Approximate values: calculated results with some random noise added.

For a system consisting of Ge on Si's site next to S on Si's site in diamond cubic Si (Fd-3m), the approximate r2SCAN ΔE relative to the closest pair (lowest found, q = +2, d = 3.85 Å) is about -0.1 eV.
In approximate r2SCAN, the ΔE relative to the closest pair (lowest found, q = +1, d = 3.97 Å) associated with nitrogen on the oxygen site next to an oxygen vacancy defect in anatase TiO₂ (remark: N_O–v_O(+1) is lower with its parts further apart; a level of N_O–v_O may be missing) is about 0.3 eV.
For selenium on the sulfur site next to a molybdenum vacancy defect in molybdenite (MoS₂) (P6₃/mmc), the ΔE relative to the closest pair (lowest found, q = 0, d = 5.08 Å) at the approximate r2SCAN level of theory is 0.3 eV.
What does approximate r2SCAN give for the ΔE relative to the closest pair (lowest found, q = +2, d = 2.52 Å) of substitutional oxygen next to substitutional tin in cubic diamond (C)? 2.7 eV.
Within approximate r2SCAN, the ΔE relative to the closest pair (lowest found, q = +1, d = 3.73 Å) for fluorine on the oxygen site next to titanium on the hafnium site in monoclinic HfO₂ comes to 0.28 eV.
The value we adopt for the approximate r2SCAN ΔE relative to the closest pair (lowest found, q = 0, d = 5.45 Å) of As on Si's site next to Ga on Si's site in diamond cubic Si (Fd-3m) is 0.58 eV.
The approximate r2SCAN prediction for the ΔE relative to the closest pair (lowest found, q = 0, d = 4.31 Å) of F on O's site next to La on Zr's site in monoclinic ZrO2 (P21/c) is 0.3 eV.
System: carbon on the arsenic site next to silicon on the gallium site in CuAu-I ordered In₀.₅Ga₀.₅As (an ordered alloy) (remark: C_As–Si_Ga(0) can rearrange into a lower defect); functional: approximate r2SCAN; ΔE relative to the closest pair (lowest found, q = 0, d = 4.84 Å): about 0.41 eV.
For a system consisting of arsenic on the nitrogen site next to arsenic on the nitrogen site in GaN, the approximate r2SCAN ΔE relative to the closest pair (lowest found, q = 0, d = 4.5 Å) is -0.18 eV.
Going by approximate r2SCAN, the ΔE relative to the closest pair (lowest found, q = -2, d = 3.89 Å) for aluminum on the silicon site next to aluminum on the silicon site in beta-Si₃N₄ (P6₃/m) should be -0.2 eV.
If you need the ΔE relative to the closest pair (lowest found, q = 0, d = 4.33 Å) for chlorine on the oxygen site next to zinc on the aluminum site in α-Al₂O₃, approximate r2SCAN gives about 0.84 eV.
For F on O's site next to Ge on Al's site in alpha-Al2O3 (R-3c), we find the approximate r2SCAN ΔE relative to the closest pair (lowest found, q = +2, d = 3.43 Å) to be about -0.18 eV.
The entry for carbon on the oxygen site next to nitrogen on the oxygen site in m-HfO₂ (remark: a level of C_O–N_O may be missing) records the approximate r2SCAN ΔE relative to the closest pair (lowest found, q = -3, d = 3.84 Å) as -0.40 eV.
For Bi on Ge's site next to C on Ge's site in diamond-cubic Ge (Fd-3m), the approximate r2SCAN ΔE relative to the closest pair (lowest found, q = +1, d = 4.71 Å) is about 0.2 eV.
With the approximate r2SCAN functional, the ΔE relative to the closest pair (lowest found, q = 0, d = 4.01 Å) for substitutional indium next to substitutional phosphorus in Ge works out to 0.29 eV.
Entry for carbon on the oxygen site next to fluorine on the oxygen site in polar orthorhombic HfO₂ (Pca2₁): approximate r2SCAN ΔE relative to the closest pair (lowest found, q = -1, d = 3.91 Å) = about 0.54 eV.
For reference, the approximate r2SCAN ΔE relative to the closest pair (lowest found, q = 0, d = 4.7 Å) for magnesium on the gallium site next to sulfur on the arsenic site in GaAs is 0.40 eV.
The approximate r2SCAN number for the ΔE relative to the closest pair (lowest found, q = +4, d = 4.28 Å) of tungsten on the hafnium site next to an oxygen vacancy defect in baddeleyite-type HfO₂ is about -0.15 eV.
